# Predictions of a model fitted to DFT for possibly hypothetical materials (not first-principles results)

a-Y2O3-Ta2O5-SiO2 (molar ratio 38.4:21.6:40) / ML-r2SCAN with HSE06's shift (remark: a learned potential made the glass; this method failed a lab check) / predicted Tauc gap energy ET: 5.23 eV
amorphous Ge30As20Se50 / ML-r2SCAN with HSE06's shift (remark: a learned potential made the glass; this method failed a lab check) / predicted Tauc gap energy ET: 1.24 eV